Estimated by a model fitted to DFT

{"compound": "Cd(0001) [P6₃/mmc] on top of TiSi₂(111) [Fddd]", "method": "ML-predicted r2SCAN+rVV10", "ideal work of separation [J/m²]": 1}
{"compound": "R-3c Ti2O3(11-20) on P63/mmc Er(0001)", "method": "ML-predicted r2SCAN+rVV10", "ideal work of separation [J/m²]": 2.8}
{"compound": "NbP(101) [I4₁md] on top of ZnSe(110) [F4̄3m]", "method": "ML-predicted r2SCAN+rVV10", "remark": "this method failed a lab check: work of separation", "ideal work of separation [J/m²]": 1.1}
{"compound": "P-3m1 HfS2(0001) on Fm-3m Ar(110)", "method": "ML-predicted r2SCAN+rVV10", "ideal work of separation [J/m²]": 0.1}
{"compound": "Ni₃Sn₄(100) [C2/m] on top of ThRh₃(111) [Pm3̄m]", "method": "ML-predicted r2SCAN+rVV10", "ideal work of separation [J/m²]": 3.2}
{"compound": "Cd(0001) on top of TiSi₂(010) (C54 structure)", "method": "ML-predicted r2SCAN+rVV10", "remark": "this method has passed no lab check, and failed one on pairs that react", "ideal work of separation [J/m²]": 1.4}
{"compound": "Fm-3m Pd(100) on I-4 ZnIn2Se4(100)", "method": "ML-predicted r2SCAN+rVV10", "remark": "this method failed a lab check: work of separation", "ideal work of separation [J/m²]": 2}
{"compound": "P6/mmm VB2(10-12) on P-4m2 AlInAs2(001) [zincblende (100)]", "method": "ML-predicted r2SCAN+rVV10", "remark": "this method failed a lab check: work of separation", "ideal work of separation [J/m²]": 2.3}
{"compound": "IrSi(011) [Pnma] on top of ScSb(100) [Fm3̄m]", "method": "ML-predicted r2SCAN+rVV10", "ideal work of separation [J/m²]": 1.6}
{"compound": "TaN(101̄0) [P6̄m2] on top of Mn₂Au(001) [I4/mmm]", "method": "ML-predicted r2SCAN+rVV10", "ideal work of separation [J/m²]": 2.7}
{"compound": "TiB₂(101̄2) [P6/mmm] on top of NbAs₂(201̄) [C2/m]", "method": "ML-predicted r2SCAN+rVV10", "ideal work of separation [J/m²]": 3.1}
{"compound": "TiAl(101) on top of SiO₂(001) (α-cristobalite structure)", "method": "ML-predicted r2SCAN+rVV10", "remark": "this method failed a lab check: a work of adhesion's change between two substrates", "ideal work of separation [J/m²]": 2.4}